Learned estimates of DFT results for real and hypothetical materials (not simulated directly):

Crystal & Symmetry & Case & Functional & Remark & Result \\
\hline
Nb$_{3}$Sn$_{6}$NO$_{8}$ & P1 & - & ML-DFT-r2SCAN & - & plasma frequency ω$_{p}$ 3.9 eV \\
Rb3Bi3USe8 & R-3m & - & ML-r2SCAN+rVV10 & - & enthalpy of formation -1.0 eV atom⁻¹ \\
glassy Si$_{0.85}$C$_{0.09}$H$_{0.06}$ (2.095 g/cm3) & - & - & ML-r2SCAN+rVV10 & a learned potential made the glass & tensile modulus 101 GPa \\
glassy Ge$_{31}$Se$_{22}$Si$_{10}$Te$_{37}$ & - & - & an ML model of a learned potential & - & volumetric mass density 4.7 g/cm^3 \\
Ca$_{4}$S$_{5}$ & I4/m & (121) surface plane & ML-r2SCAN+rVV10 & - & surface energy γ 0.6 J/m^2 \\
β-AlIn$_{0.25}$Ga$_{0.75}$O$_{3}$/β-Al$_{1.25}$In$_{0.5}$Ga$_{0.25}$O$_{3}$ heterojunction, pseudomorphic on β-Ga$_{2}$O$_{3}$(001) & - & - & an ML model of a dielectric-dependent hybrid + SOC & this method failed a lab check & CBM of β-Al$_{1.25}$In$_{0.5}$Ga$_{0.25}$O$_{3}$ relative to β-AlIn$_{0.25}$Ga$_{0.75}$O$_{3}$ -0.1 eV \\
cubic Ti$_{3}$AlC(100) contact on cubic BeS(111)A, fit 3 & - & - & ML-r2SCAN+rVV10 with HSE06 band edges & this method failed a lab check & electron Schottky barrier 1.1 eV \\
orthorhombic AlInN$_{2}$(010) [wurtzite (10-10)]/tetragonal SrHBr(001) heterojunction & - & - & ML-r2SCAN+rVV10 with HSE06 band edges & - & VBM of AlInN$_{2}$ relative to SrHBr 1.2 eV \\
Sr3Hf2ThTe3S15 & P-1 & (2-21) surface, from the bulk band edges & ML-DFT-HSE06 & - & valence band maximum below the vacuum level 6.0 eV \\
NiIr$_{2}$Ga$_{3}$ & P4/mmm & - & ML-DFT-r2SCAN & - & shear modulus 64 GPa \\
CrPd$_{16}$Si$_{15}$ & Cm & (010) surface plane & an ML model of the study of adsorption in HSE06 (starting from r2SCAN's structures) & - & H adsorption energy (HSE06) -0.5 eV \\
NiW$_{3}$ & Fm$\bar{3}$m & (110) surface plane & ML-RPBE & - & *OH adsorption energy ΔE from RPBE -1.0 eV \\
C6H4Cl3P & P21 & - & ML-r2SCAN+rVV10 & - & average electron effective mass 4 m_0 \\
P-3m1 MgI2(0001) on P-1 Nb2Se9(001) & - & - & ML-r2SCAN+rVV10 with HSE06 band edges & - & VBM of MgI$_{2}$ relative to Nb$_{2}$Se$_{9}$ -1.0 eV \\
TlNi$_{3}$O$_{6}$ & Cmcm & - & ML-DFT-HSE06 & - & optical permittivity ε$_{opt}$ 6.8 \\
glassy Ga$_{19}$Ge$_{43}$Te$_{38}$ & - & - & ML-DFT-HSE06 & a learned potential made the glass & predicted gap without tail states 1.5 eV \\